Output of a DFT surrogate for real and hypothetical materials (not first-principles results).

We ran ML-r2SCAN+rVV10 with HSE06 band edges on Sr3BiN(110) covered by TbHg(110) (remark: this method failed a lab check; 4f levels left out) and found that its electron Schottky barrier is 0.40 eV.